Properties predicted by machine learning for real and hypothetical materials

Within ML-DFT-r2SCAN, Ni2TiGa (Fm-3m) is found to have a mean linear thermal expansion at 300 K of 12.1 ppm/K.

Ba9MgAlN8 (P4/nmm) was studied in ML-DFT-r2SCAN, where its mean linear thermal expansion at 300 K equals 14.1 ppm/K.

Within ML-r2SCAN, quasi-harmonic to first order, Tl2VO4 (Pmc21) is found to have a mean linear thermal expansion at 300 K by r2SCAN of 17.3 10⁻⁶/K.

BaAu3Ga3 (P4_2/mcm) was studied in ML-DFT-r2SCAN, where its mean linear thermal expansion at 300 K equals 18.2 ppm/K.

Within ML-r2SCAN, quasi-harmonic to first order, Nb3GaC2 (P6_3/mmc) is found to have a mean linear thermal expansion at 300 K by r2SCAN of 6.5 10⁻⁶/K.

Within ML-r2SCAN, quasi-harmonic to first order, Ti3BP2 (Cmcm) is found to have a mean linear thermal expansion at 300 K by r2SCAN of 7.7 10⁻⁶/K.

AlGa3Co3Ru2 (P4/mbm) was studied in ML-r2SCAN, quasi-harmonic to first order, where its mean linear thermal expansion at 300 K by r2SCAN equals 10.4 10⁻⁶/K.

LaAlTeO6 (P312) was studied in ML-r2SCAN, quasi-harmonic to first order, where its mean linear thermal expansion at 300 K by r2SCAN equals 4.0 10⁻⁶/K.

MgBeSe2 (I-42d) was studied in ML-r2SCAN+rVV10, quasi-harmonic to first order, where its mean linear thermal expansion at 300 K by r2SCAN equals 6.7 10⁻⁶/K.

Na2ReO3 (P63/mcm) was studied in ML-DFT-r2SCAN, where its mean linear thermal expansion at 300 K equals 17.9 ppm/K.

Within ML-r2SCAN, quasi-harmonic to first order, Ba2GeO3 (P21/m) is found to have a mean linear thermal expansion at 300 K by r2SCAN of 15.6 10⁻⁶/K.

Within ML-r2SCAN+rVV10, quasi-harmonic to first order, Zn2GaCoSb2O2 (P2) is found to have a mean linear thermal expansion at 300 K by r2SCAN of 9.1 10⁻⁶/K.

Sn3As3Pb2O12 (R-3) was studied in ML-r2SCAN, quasi-harmonic to first order, where its mean linear thermal expansion at 300 K by r2SCAN equals 10.7 10⁻⁶/K.

Ga2SnTe (I-42d) was studied in ML-r2SCAN+rVV10, quasi-harmonic to first order, where its mean linear thermal expansion at 300 K by r2SCAN equals 8.3 10⁻⁶/K.

Within ML-r2SCAN, quasi-harmonic to first order, Zr2BN (P-6m2) is found to have a mean linear thermal expansion at 300 K by r2SCAN of 6.1 10⁻⁶/K.

SmPdAs2 (R-3m) was studied in ML-r2SCAN, quasi-harmonic to first order, where its mean linear thermal expansion at 300 K by r2SCAN equals 12.5 10⁻⁶/K.

stannite-type Ag2ZnSnS4 was studied in ML-DFT-r2SCAN, where its mean linear thermal expansion at 300 K equals 6.3 ppm/K.

Within ML-r2SCAN, quasi-harmonic to first order, InFe(BO3)2 (R-3) is found to have a mean linear thermal expansion at 300 K by r2SCAN of 5.8 10⁻⁶/K.

Within ML-r2SCAN, quasi-harmonic to first order, SrMg6Si2 (P4/mmm) is found to have a mean linear thermal expansion at 300 K by r2SCAN of 17.9 10⁻⁶/K.

Within ML-DFT-r2SCAN, Y3Rh8Sn (R3m) is found to have a mean linear thermal expansion at 300 K of 10.2 ppm/K.

Sr3Y2Lu2Zn3O12 (P4/mmm) was studied in ML-r2SCAN, quasi-harmonic to first order, where its mean linear thermal expansion at 300 K by r2SCAN equals 10.8 10⁻⁶/K.

Within ML-r2SCAN, quasi-harmonic to first order, Mn2HfN3 (C2/m) is found to have a mean linear thermal expansion at 300 K by r2SCAN of 9.2 10⁻⁶/K.

Within ML-r2SCAN, quasi-harmonic to first order, Al9Sb3Os11Pd (P-3m1) is found to have a mean linear thermal expansion at 300 K by r2SCAN of 6.8 10⁻⁶/K.

Within ML-r2SCAN, quasi-harmonic to first order, Hf8TlZn4NiO5 (P3m1) is found to have a mean linear thermal expansion at 300 K by r2SCAN of 9.5 10⁻⁶/K.

NdCu4Si2 (Cmmm) was studied in ML-DFT-r2SCAN, where its mean linear thermal expansion at 300 K equals 13.8 ppm/K.

Zn8Se7S (F-43m) was studied in ML-DFT-r2SCAN, where its mean linear thermal expansion at 300 K equals 8.0 ppm/K.

Ni2TiAl (Fm-3m) was studied in ML-DFT-r2SCAN, where its mean linear thermal expansion at 300 K equals 10.5 ppm/K.

AlGa (I4/m) was studied in ML-r2SCAN, quasi-harmonic to first order, where its mean linear thermal expansion at 300 K by r2SCAN equals 22.2 10⁻⁶/K.

Sn2Ge (P-1) was studied in ML-DFT-r2SCAN, where its mean linear thermal expansion at 300 K equals 7.9 ppm/K.

Within ML-DFT-r2SCAN, YNiBi2 (Cmcm) is found to have a mean linear thermal expansion at 300 K of 16.2 ppm/K.

In7Ga2AgO14 (I4mm) was studied in ML-DFT-r2SCAN, where its mean linear thermal expansion at 300 K equals 6.2 ppm/K.

Within ML-r2SCAN, quasi-harmonic to first order, ScAsO4 (I4_1/amd) is found to have a mean linear thermal expansion at 300 K by r2SCAN of 4.9 10⁻⁶/K.